{"formula": "ScBC", "sg": "P-6m2", "xc": "ML-DFT-PBEsol", "phonon-limited resistivity at 300 K [μΩ cm]": 12}
{"formula": "PbHfO₃/Sr₀.₅Ca₀.₅HfO₃ heterojunction, (001) orientation, at the in-plane lattice constant of KTaO₃", "xc": "an ML model of a dielectric-dependent hybrid with spin–orbit coupling", "remark": "this method failed a lab check", "hole barrier from the first layer into the second [eV]": 1.1}
{"formula": "Ge3 Mo2 O12", "sg": "P2₁", "xc": "ML-r²SCAN+rVV10", "shear modulus [GPa]": 38}
{"formula": "amorphous Si59Ti37Nb4 oxide", "xc": "ML-r²SCAN+rVV10", "remark": "a learned potential made the glass", "Young's modulus [GPa]": 67}
{"formula": "Mg2 O2 S2 Si1", "sg": "Cmc2₁", "xc": "ML-DFT (r2SCAN)", "remark": "without LO-TO splitting", "top optical phonon [cm-1]": 872}
{"formula": "amorphous Si63W17Al13Zn7 oxide", "xc": "ML-DFT (r2SCAN)", "remark": "a learned potential made the glass", "static dielectric constant": 5.2}
{"formula": "Ag1 Al3 Ce1 N4 S1", "sg": "P1̄", "xc": "ML-DFT (r2SCAN)", "mean electron mass [m_e]": 23}
{"formula": "SiGe (001) contacted by NbB₂", "xc": "ML-DFT (r2SCAN)", "interface energy [J/m²]": 1.5}